Estimates only: a machine-learned model predicted what each named method would give, and no value below is a calculation or measurement. Some random noise has been added.

Note on Ag(001) deposited over S at a dose of 4.3e14 cm^-2 on HfGeO₄(001) (scheelite structure) (remark: not checked against measurements): interfacial work of separation with estimated r²SCAN is 0.1 J m⁻².
For RuAl(110) in contact with CaF₂(110) (fluorite structure) across an interface containing 1.2e15 H atoms per square centimetre (remark: this method failed a lab check: a work of adhesion's change between two substrates), the interfacial work of separation (both surfaces relaxed, impurity retained by the one that binds it more strongly) at the estimated r2SCAN+rVV10 level of theory is 0.5 J m⁻².
The table lists the estimated r²SCAN bulk-to-interface transfer energy (dopant energy at the best interface site minus that in the semiconductor) for an interface between Hf and Si(110) containing the Te_Si substitutional defect (remark: an idealized interface) as -2.4 eV.
Density functional theory with estimated r2SCAN+rVV10 puts the interfacial work of separation (both surfaces relaxed, impurity retained by the one that binds it more strongly) for the Au(001)/TaB(101) (CrB structure) boundary decorated with N impurities at 3.8e14 cm⁻² (remark: this method has passed no lab check, and failed one on pairs that react) at 2.10 J m⁻².
Estimated HSE06 predicts the association energy (neutral defects, energy released on pairing) for Bi on Ge's site next to S on Ge's site in diamond-cubic Ge (Fd-3m) to be 1.02 eV.
Density functional theory with estimated r²SCAN puts the interface segregation energy for the Be-on-Si substitution in the interfacial region of Nb₂Se/Si(001) (remark: an idealized interface) at about -2.1 eV.
For substitutional Se on the Si site at the interface that Si(110) forms with TaGe₂ (remark: an idealized interface), the estimated r²SCAN segregation energy is about -2.9 eV.
The estimated r²SCAN number for the segregation energy (dopant energy at the best interface site minus that inside the semiconductor) of the Zn_Si substitutional defect at the boundary between SiGe(001) and a film of Mg (remark: an idealized interface) is -1.6 eV.
Question: For In at a site normally held by Ge sitting between the Tl (hcp) film and the Ge(110) surface (remark: an idealized interface), what is the interfacial dopant segregation energy in estimated r²SCAN? Answer: -0.9 eV.
Q: What is the estimated r2SCAN+rVV10 impurity-modified work of separation for Au(111) on Ti-terminated Ti₂SC(0001) (211 MAX structure) with S at 8.1 atoms per nm² between them (remark: this method has passed no lab check, and failed one on pairs that react)? A: 0.7 J m⁻².
Based on estimated HSE06, the binding energy (positive if they attract) (between neutral defects) for Au on La's site next to Mo on La's site in hexagonal La2O3 (P-3m1) is estimated at 1.31 eV.
The estimated r2SCAN+rVV10 result for the relaxed separation energy per unit area of the W(110)/B-terminated ScB₂(112̄1) (aluminium diboride structure) interface with Mg at 0.50 monolayer coverage (remark: this method has passed no lab check, and failed one on pairs that react) is about 1.9 J m⁻².
With estimated r²SCAN, the interfacial segregation energy (energy at the preferred interface site, taking the semiconductor interior as zero) for the YIr/Si(001) interface with one Na atom in an interstitial position (remark: an idealized interface) is -1.3 eV.
If estimated r2SCAN+rVV10 is used for the Sr(111)/W-terminated WC(0001) (tungsten carbide structure) stack with an amount of Mn equivalent to 0.71 ML between the layers (remark: this method has passed no lab check, and failed one on pairs that react), the resulting relaxed work of separation (cost per unit area of detaching the film, with the impurity on the more favourable face) is about 2.34 J m⁻².
